Neural-network predictions for possibly hypothetical materials (not calculations):

Q: What does ML-DFT-r2SCAN give for amorphous Ta64La19Sr17 oxide (remark: a learned potential made the glass)?
A: The static relative permittivity is 17.9.

Q: What does ML-DFT-r2SCAN give for a (010)-oriented surface of PdCu$_2$Ga$_5$ZrMg$_2$ (Imm2, no. 44)?
A: The workfunction is 4.18 eV.

Task: estimate the ML-DFT-r2SCAN result for SrLiAsO$_4$ (P6$_3$, no. 173).
Answer: formation enthalpy -2.34 eV/atom

Task: estimate the ML-DFT-r2SCAN result for the ReLu–a-Al$_2$O$_3$ interface (remark: a learned potential made the glass).
Answer: W$_{sep}$ (unrelaxed) 3.17 J m-2

Task: estimate the ML-DFT-HSE06 result for Rb3AlBi2 (Ibam).
Answer: predicted energy band gap 0.56 eV

Q: What does ML-r2SCAN with HSE06 band edges give for a film of Mo$_2$B on ZnO(0001) (remark: this method failed a lab check)?
A: The n-type barrier height is -0.48 eV.

Q: What does ML-r2SCAN+rVV10 give for Co$_4$GaInTa$_4$Sb$_2$ (P1, no. 1) (T = 300 K)?
A: The isotopically pure κ$_{ph}$ is 13.9 W/mK.

Q: What does ML-DFT-r2SCAN give for a-Hf$_{0.57}$B$_{0.43}$O$_{1.435}$N$_{0.234}$ (remark: a learned potential made the glass)?
A: The static relative permittivity is 13.4.